{"compound": "C11H13ClN2O5Se", "space_group": "P-1, No. 2", "method": "ML-r2SCAN+rVV10", "distance to the next conduction band [eV]": 0.10}
{"compound": "Al6Be5", "space_group": "R-3c, No. 167", "system": "substitutional P impurity at the Be site (P_Be), in the growth environment that most promotes this defect", "method": "ML-r2SCAN with HSE06 band edges", "remark": "further charges may be stable", "formation energy with Fermi level at valence band top (charge +1) [eV]": 1.23}
{"compound": "Cs2FrMoCl6", "space_group": "P1, No. 1", "method": "ML-r2SCAN+U+rVV10", "hole density of states mass [m_e]": 7.2}
{"compound": "BaTa2O6", "space_group": "P-31m", "system": "at 300 K", "method": "ML-DFT-r2SCAN", "lattice thermal diffusivity [mm²/s]": 1.58}
{"compound": "LiNiYWO6", "space_group": "R3, No. 146", "method": "ML-DFT-HSE06", "lead of parallel spins over the best other order [meV per magnetic atom]": -3}
{"compound": "Ca5Mg3", "space_group": "I4/mcm, No. 140", "system": "(110)-oriented surface", "method": "ML-DFT-r2SCAN", "tensile surface stress averaged over directions [N/m]": 0.22}
{"compound": "Sr3Ga2Cu3Ag2", "space_group": "Cmmm", "method": "ML-DFT-r2SCAN", "Young's modulus [GPa]": 50}
{"compound": "CaCu2Sb4Te2Pd16", "space_group": "P-62m, No. 189", "method": "ML-DFT-r2SCAN", "interband ε2 (0.75 eV)": 52}
{"compound": "AcTc2O8I", "space_group": "P-3m1, No. 164", "method": "ML-r2SCAN shifted to the HSE06 gap", "onset of direct absorption at 10 per μm [eV]": 2.55}
{"compound": "TiPtS4", "space_group": "Pm, No. 6", "method": "ML-r2SCAN+rVV10", "zero point energy [meV/atom]": 46.2}
{"compound": "BaNiAl4", "space_group": "Cmcm, No. 63", "method": "ML-DFT-r2SCAN", "interband ε2 (2 eV)": 20.4}
{"compound": "Sr2SnTe3F2", "space_group": "Pnma, No. 62", "method": "ML-DFT-r2SCAN", "hole mass (along c) [m_e]": 2.81}
{"compound": "BaPr2Mo4O16", "space_group": "C2/c, No. 15", "method": "ML-r2SCAN shifted to the HSE06 gap", "refractive index at 589 nm": 2.11}
{"compound": "Na4Bi2PdAu", "space_group": "C2/m, No. 12", "method": "ML-r2SCAN+rVV10", "states at Fermi level [per eV per atom]": 0.209}
{"compound": "Cu6AsP2", "space_group": "P-3m1", "method": "ML-r2SCAN+rVV10", "absorption of a small sphere in water (400 to 700 nm) [μm²/μm³]": 18.6}
{"compound": "ReGaSn4", "space_group": "Cmmm", "method": "ML-DFT-r2SCAN", "size of the spin polarisation at Fermi level [%]": 1.3}